Neural-network predictions for materials that may not exist

Calculations on the Ba-Sr-Os compound Ba6SrOs (C2/c) with ML-r2SCAN yield a net magnetic moment μ of 0.03 μ_B/atom. Calculations on thorium vanadium oxide (ThV4O12) (I41/acd) with ML-r2SCAN yield a net magnetic moment μ of 0.00 μ_B/atom.